compound; symmetry; functional; estimated band-gap energy [eV]
Pd3B7O13Br; R3; ML-r2SCAN meta-GGA; 1.52